Rough figures, taken from calculations and perturbed at random

Calculations on N on O's site next to interstitial H in monoclinic HfO2 with approximate HSE06 yield a 0/-2 ionization level above the VBM of 4.49 eV.
Calculations on the N interstitial in the first coordination shell of Ga occupying one Al site in wurtzite AlN with approximate HSE06 yield a +3/+2 level, VBM-referenced of 0.5 eV.
With approximate HSE06, we obtain for the Mg_Si-Li_i complex in alpha-quartz SiO2 a ε(0/-1) referenced to the valence band edge of 1.35 eV.
With approximate HSE06, we obtain for Ca on the Ga site next to Li in place of one Ga atom in β-Ga2O3 a ε(-1/-2) above the valence band maximum of 2.08 eV.
With approximate HSE06, we obtain for P on C's site next to P on Si's site in 4H-SiC a ε(+2/0) above the valence band maximum of 2.83 eV.
With approximate HSE06, we obtain for a complex of lanthanum replacing a zirconium atom and substitutional titanium on the hafnium sublattice in Hf0.5Zr0.5O2 in hafnia's polar orthorhombic form, with Hf and Zr in alternate (001) planes a 0/-1 thermodynamic level (from VBM) of 0.74 eV.
Calculations on the nearest-neighbour configuration of a single C atom replacing O and one Nb atom in place of a host Zr atom in monoclinic ZrO2 (space group P21/c) with approximate HSE06 yield a transition level above valence band (-1/-2) of 4.73 eV.
With approximate HSE06, we obtain for the B monovacancy immediately neighbouring one Be atom in place of a host B atom in cubic BAs (space group F-43m) (remark: at or just beyond a band edge in HSE06) a +1/0 charge-state transition energy above the VBM of -0.22 eV.